Throughout this document, values are a machine-learned model's estimates of what the named functional would produce, not calculations or measurements. Some random noise has been added.

The table lists the estimated r²SCAN dopant segregation energy (positive if the dopant prefers the semiconductor interior to every interface site) for Sn occupying one Si site at the plane of contact between TiNi2Ga and Si(111) (remark: an idealized interface) as about 0.0 eV.
Entry for Sn on a host lattice site at the buried interface of Mo3Si-covered Ge(110) (remark: an idealized interface): estimated r²SCAN segregation energy (energy change on moving the dopant from inside the semiconductor to its most stable interface site) = -0.44 eV.
For a substitutional Se atom at the buried interface of TiSi2 (C54)-covered Ge(001) (remark: an idealized interface), estimated r²SCAN gives the dopant segregation energy as -2.8 eV.
The estimated r²SCAN result for the best-site segregation energy (interface minus semiconductor interior) of the Pt/Si(001) heterointerface hosting the Au_i defect (remark: an idealized interface) is -2.64 eV.
In estimated r²SCAN, the interfacial segregation energy associated with the Te-on-Si substitution where a-La2O3 meets Si(001) (remark: an idealized interface; a learned potential made the glass) is -0.5 eV.
Estimated r²SCAN | the YIn3/Si(001) heterointerface hosting the Li_i defect (remark: an idealized interface) | dopant segregation energy (positive if the dopant prefers the semiconductor interior to every interface site) | -0.7 eV
At the estimated r²SCAN level, the energy of segregation (dopant at the optimal interface site minus dopant in the semiconductor) for an extra Zr atom between lattice sites sitting between the RhSb film and the Si(001) surface (remark: an idealized interface) is about -2.4 eV.
